Estimates, from a fitted model

For each compound: ML-estimated compression modulus [GPa]; ML-estimated formation enthalpy [eV atom⁻¹]
MoInNb 169 -0.08
EuO6 28.6 -1.1
YbBr 29.0 -1.8
KMnP2F13 19.4 -2.9
CIr2 [P63/mmc] 331 0.09
Dy2Cr2O7 182 -3.0
YBe2Ge2 93 -0.47
SiBi2Te4 34.3 -0.21
Zn0.68Mn0.32Se 58 -0.9
Mo0.21W0.79B 353 -0.42
PN 59 -0.02
FeH5C4O8 22.4 -1.0
Sr2FeReO6 174 -2.4
LiInS1.92Se0.08 40.1 -1.1
Cs3La(VO4)2 40.6 -2.7
La0.4Nd0.6Sb12Ru4 98 -0.36
Sm2YAl3 66 -0.50
BSbO4 85 -2.0
Cd2Si3 69 0.09
Be2AgH5 38.2 0.05
ErVS3 87 -1.7
Ag3Te2Pd 63 -0.18
Ni4Sb5.82Sn6.18 [Im-3] 88 -0.23
Co0.08Mg0.92O 164 -2.9